1. NbV7Ni4F48 [P21]: ML-r2SCAN+rVV10 shifted to the HSE06 gap optical anisotropy Δn in the long-wavelength limit 0.0201
2. ZnB₂Se₄ [Pban]: ML-r2SCAN shifted to the HSE06 gap with spin–orbit coupling optical anisotropy Δn in the long-wavelength limit 0.114
3. Sn₇TeSe₈S₈ [P2₁/m]: ML-r2SCAN+rVV10 shifted to the HSE06 gap optical anisotropy Δn in the long-wavelength limit 0.30
4. BaBiO2I [Cmcm]: ML-r2SCAN+U shifted to the HSE06 gap optical anisotropy Δn in the long-wavelength limit 0.088
5. RbKPdTeO₅ [P2₁/m]: ML-r2SCAN shifted to the HSE06 gap optical anisotropy Δn in the long-wavelength limit 0.186
6. K2BeGeSe4 [I-4]: ML-r2SCAN+rVV10 shifted to the HSE06 gap optical anisotropy Δn in the long-wavelength limit 0.135
7. Li₃Tl₃PdO₈ [R-3m]: ML-r2SCAN shifted to the HSE06 gap optical anisotropy Δn in the long-wavelength limit 0.180
8. MgBe2O3 [Imm2]: ML-r2SCAN shifted to the HSE06 gap optical anisotropy Δn in the long-wavelength limit 0.0147
9. Ag₂ZnPtO₄ [P2₁]: ML-r2SCAN shifted to the HSE06 gap optical anisotropy Δn in the long-wavelength limit 0.083
10. NiBa₃Sb₂(SO₄)₆ [R3]: ML-r2SCAN+U shifted to the HSE06 gap optical anisotropy Δn in the long-wavelength limit 0.0211
11. NaSbNpO₆ [Imma]: ML-r2SCAN shifted to the HSE06 gap optical anisotropy Δn in the long-wavelength limit 0.039
12. CsAg2Sc3Te6 [C2/m]: ML-r2SCAN+rVV10 shifted to the HSE06 gap optical anisotropy Δn in the long-wavelength limit 0.170